{"compound": "rhombohedral GeTe(11-20) contacted by TaN(10-11) (P-6m2)", "method": "ML-r2SCAN+rVV10 with HSE06 band edges", "remark": "this method failed a lab check", "n-SBH [eV]": 0.46}
{"compound": "Pd2AgSrSi2", "space_group": "P-3m1, #164", "method": "ML-DFT-r2SCAN", "shear modulus [GPa]": 37.1}
{"compound": "CaLaZn2SbPd11", "space_group": "P4/mmm", "system": "neutral Zn vacancy, Zn-rich", "method": "ML-DFT-r2SCAN", "defect formation energy [eV]": 2.44}
{"compound": "interface between Cu3Au(111) and baddeleyite-structured ZrO2(001)", "method": "ML-r2SCAN+rVV10", "remark": "this method failed a lab check", "work of separation [J m⁻²]": 0.99}
{"compound": "Ir16Sn8Ti8Ca7Sr", "space_group": "Cm, #8", "method": "ML-DFT-r2SCAN", "intraband plasma frequency [eV]": 1.72}
{"compound": "Mg2AgCa8", "space_group": "C2/m, #12", "method": "ML-DFT-r2SCAN", "shear modulus [GPa]": 9.0}
{"compound": "Sc3In5O12", "space_group": "R-3", "method": "ML-r2SCAN0", "predicted electronic band gap [eV]": 5.25}
{"compound": "NbRh3 contact to α-Ga2O3(0001)", "method": "ML-r2SCAN with HSE06 band edges", "remark": "this method failed a lab check", "n-SBH [eV]": 0.90}
{"compound": "Ca2InN2", "space_group": "C2/m", "method": "ML-DFT-r2SCAN", "remark": "without LO-TO splitting", "maximum zone-center phonon frequency (no LO-TO splitting) [1/cm]": 601}
{"compound": "Cu2TeSe", "space_group": "P63mc", "method": "ML-r2SCAN+rVV10", "shear modulus [GPa]": 10.5}
{"compound": "K2H4TeO6", "space_group": "P23, #195", "method": "ML-r2SCAN+rVV10", "effective mass of a hole (m*h) [mₑ]": 32.3}
{"compound": "Rh15Pd2Nb12S", "space_group": "P-1, #2", "method": "ML-DFT-r2SCAN", "intraband plasma frequency [eV]": 2.36}
{"compound": "La6PS5", "space_group": "C2/m, #12", "method": "ML-r2SCAN+rVV10", "predicted electronic band gap [eV]": 0.00}
{"compound": "V2O3(SeO3)2", "space_group": "P21/c", "system": "Ti on V's site, in the growth that favours it most", "method": "ML-r2SCAN+rVV10 with HSE06 band edges", "remark": "further charges may be stable", "defect formation energy E^f for a mid-gap Fermi level [eV]": 1.53}
{"compound": "TaLuO4", "space_group": "P2/c, #13", "system": "H interstitial", "method": "an ML model of the study of a defect (r2SCAN, against HSE06's band edges, with one trapped carrier's self-interaction removed)", "remark": "further charges may be stable", "defect formation energy at mid-gap under the most favorable growth conditions [eV]": 0.96}
{"compound": "CoAsS(010) contacted by TiSi2(111) (Fddd), fit 3", "method": "ML-r2SCAN+rVV10 with HSE06 band edges", "remark": "this method failed a lab check", "n-SBH [eV]": 0.71}
{"compound": "GaSb(110) grown on BaCu2Se2(001)", "method": "ML-r2SCAN+rVV10", "remark": "this method failed a lab check", "work of separation [J m⁻²]": 0.94}
{"compound": "Bi", "space_group": "C2/m, #12", "system": "Ge at infinite dilution", "method": "ML-r2SCAN+rVV10", "heat of solution with respect to the pure elemental solute [eV]": 0.54}
{"compound": "Rh2PtMg6Ca8", "space_group": "Pm, #6", "method": "ML-DFT-r2SCAN", "formation energy per atom [eV atom⁻¹]": -0.31}
{"compound": "interface of InP0.375As0.625 with AlAs, coherently strained to (110)-oriented AlP0.3125Sb0.6875", "method": "ML-HSE06 + spin-orbit coupling", "remark": "this method failed a lab check", "conduction band discontinuity ΔEc (positive if higher in the second layer) [eV]": 0.65}
{"compound": "ML GaTe in contact with CoSi2(110)", "method": "ML-r2SCAN+rVV10 with HSE06 band edges", "remark": "this method failed a lab check", "n-SBH [eV]": 0.64}
{"compound": "PdBaTe", "space_group": "I41md, #109", "system": "H interstitial", "method": "ML-r2SCAN+rVV10 with HSE06 band edges", "remark": "further charges may be stable", "(0/−) thermodynamic transition level above the valence band edge [eV]": 0.26}
{"compound": "ML phosphorene in contact with Ni(100)", "method": "ML-r2SCAN+rVV10", "ideal work of separation (unrelaxed) [J m⁻²]": 4.22}
{"compound": "ScGe2(010) grown on Y2GeO5(20-1)", "method": "ML-r2SCAN+rVV10", "remark": "this method failed a lab check", "work of separation [J m⁻²]": 1.36}